Formula & Symmetry & Functional & ε$_s$ \\
\hline
HfSnSi$_4$O$_{12}$ & C2/c, monoclinic & ML-r2SCAN & 6.9 \\
Zn14InSi7AgS30 & Pban & ML-r²SCAN and r²SCAN+rVV10 & 8.2 \\
La$_3$WO$_6$(BO$_3$) & P6$_3$, hexagonal & ML-r2SCAN & 17.7 \\
LiMnHgF$_6$ & P321, trigonal & ML-r²SCAN+U, with HSE06's ε∞ & 7.8 \\